Machine-learning estimates, not calculations

CuAu₃ (100) [Pm3̄m] on RbTbSe₂ (101̄1) [R3̄m] by estimated r2SCAN+rVV10 (remark: this method failed a lab check: work of separation) -> work of separation 0.85 J/m²
I4/mmm In(101) on I4/mcm Ir3Si(110) by estimated r2SCAN+rVV10 -> work of separation 3.55 J/m²
Al (100) [Fm3̄m] on RuTe₂ (100) [Pa3̄] by estimated r2SCAN+rVV10 (remark: this method failed a lab check: work of separation) -> work of separation 1.36 J/m²
Cu₁₅Si₄ (110) [I4̄3d] on AlP (110) [F4̄3m] by estimated r2SCAN+rVV10 (remark: this method failed a lab check: work of separation) -> work of separation 1.77 J/m²
PtSn₂ (111) [Fm3̄m] on Cs (111) [Im3̄m] by estimated r2SCAN+rVV10 -> work of separation 0.81 J/m²
Fm-3m RbI(100) on R-3c NaNO3(10-14) by estimated r2SCAN+rVV10 -> work of separation 0.26 J/m²
NiAl (110) bonded to ZrSi₂ (001) by estimated r2SCAN+rVV10 (remark: this method has passed no lab check, and failed one on pairs that react) -> work of separation 2.71 J/m²
Mg (101̄0) [P6₃/mmc] on ZrGe₂ (001) [Cmcm] by estimated r2SCAN+rVV10 -> work of separation 1.6 J/m²
I4/mmm TiH2(101) on Fm-3m NbC(100) by estimated r2SCAN+rVV10 -> work of separation 2.04 J/m²
Cr(110) on ScN(001) (rock salt structure) by estimated r2SCAN+rVV10 (remark: this method failed its lab check) -> work of separation 2.04 J/m²
Ta (110) bonded to VB (111) by estimated r2SCAN+rVV10 (remark: this method has passed no lab check, and failed one on pairs that react) -> work of separation 5.08 J/m²
Pnma TiSi(110) on Pbcn V2C(110) by estimated r2SCAN+rVV10 -> work of separation 4.81 J/m²
TaSb₂ (201̄) [C2/m] on YGe (111) [Cmcm] by estimated r2SCAN+rVV10 -> work of separation 1.49 J/m²
Ir₃Si (001) [I4/mcm] on TlBr (100) [Pm3̄m] by estimated r2SCAN+rVV10 (remark: this method failed a lab check: work of separation) -> work of separation 0.65 J/m²
P4/nmm TaMoN(001) on Fm-3m RbCl(100) by estimated r2SCAN+rVV10 (remark: this method failed a lab check: work of separation) -> work of separation 0.44 J/m²
SnSb₂Te₄ (0001) [R3̄m] on CaF₂ (111) [Fm3̄m] by estimated r2SCAN+rVV10 -> work of separation 0.19 J/m²
TiGe₂ (001) [Fddd] on Nb₃Au (111) [Pm3̄n] by estimated r2SCAN+rVV10 -> work of separation 3.5 J/m²
ZrIr₃ (100) [Pm3̄m] on Ca₃WO₆ (001) [P2₁/c] by estimated r2SCAN+rVV10 (remark: this method failed a lab check: work of separation) -> work of separation 2.53 J/m²
WN (101̄2) [P6̄m2] on LaYO₃ (100) [Pnma] by estimated r2SCAN+rVV10 (remark: this method failed a lab check: work of separation) -> work of separation 2.25 J/m²
Pm-3m Cu3Au(110) on Pm-3m TmMg(110) by estimated r2SCAN+rVV10 -> work of separation 3.35 J/m²
ScAl₃ (100) [Pm3̄m] on CaCd₂Sb₂ (0001) [P3̄m1] by estimated r2SCAN+rVV10 (remark: this method failed a lab check: work of separation) -> work of separation 1.3 J/m²
Cmcm CaSO4(100) on P-3m1 SrZn2P2(0001) by estimated r2SCAN+rVV10 -> work of separation 0.38 J/m²
NbO (100) [Pm3̄m] on RuSe₂ (100) [Pa3̄] by estimated r2SCAN+rVV10 (remark: this method failed a lab check: work of separation) -> work of separation 2.66 J/m²
Fm-3m ErSb(100) on I-42d CuAlTe2(001) by estimated r2SCAN+rVV10 (remark: this method failed a lab check: work of separation) -> work of separation 0.71 J/m²